crystal, space group, system, method, remark, result
Ca2In on GaSb(001), -, -, ML-DFT-r2SCAN, -, interfacial energy γ -1.16 J m-2
Nb3Ru7O20, P2/c, -, ML-DFT-HSE06, -, predicted band gap 0.25 eV
EuZrNb9Hg2, P6/mmm, -, ML-DFT-r2SCAN, -, unscreened plasma frequency 3.13 eV
AgRbSe4, P212121, bromine-on-selenium substitution, ML-r2SCAN+rVV10 with HSE06 band edges, further charges may be stable, (+1/0) thermodynamic transition level above the valence band edge 0.63 eV
"tantalum-titanium-silicon glass (58 at.% Ta, 26 at.% Ti and 16 at.% Si)", -, -, ML-DFT-r2SCAN, a learned potential made the glass; the modulus is about 15% above a fully relaxed glass's, Young's modulus E 149 GPa
junction between Si0.5625Ge0.34375Sn0.09375 and In0.6875Al0.3125As0.5625P0.4375 on In0.3125Al0.6875P(001), -, -, ML-HSE06 + spin-orbit coupling, this method failed a lab check, valence band offset (Si0.5625Ge0.34375Sn0.09375 relative to In0.6875Al0.3125As0.5625P0.4375) 0.40 eV
junction between CdS and GaP0.0625As0.9375 on In0.125Ga0.875As(001), -, -, ML-HSE06 + spin-orbit coupling, this method failed a lab check, valence band offset (CdS relative to GaAs0.9375P0.0625) -1.36 eV
AlAs0.375P0.625/In0.875Ga0.125As on In0.8125Ga0.1875As0.3125P0.6875(110), -, -, ML-HSE06 + spin-orbit coupling, this method failed a lab check, valence band offset (AlAs0.375P0.625 relative to In0.875Ga0.125As) -0.72 eV
"amorphous germanium-arsenic-selenium (30 at.% Ge, 38 at.% As and 32 at.% Se)", -, -, ML-r2SCAN with HSE06's shift, a learned potential made the glass; this method failed a lab check, predicted E_Tauc 0.91 eV
SrAuInS3, Pna21, (110) surface, ML-r2SCAN+rVV10, -, IP 5.59 eV
In3Cu3Ba, Pmmn, -, ML-DFT-r2SCAN, -, heat of formation -0.23 eV/atom
junction between KSb0.25Ta0.75O3 and SrZrO3 on PrScO3(001), -, -, an ML model of a dielectric-dependent hybrid + spin-orbit coupling, this method failed a lab check, conduction band offset (SrZrO3 relative to KTa0.75Sb0.25O3) 1.80 eV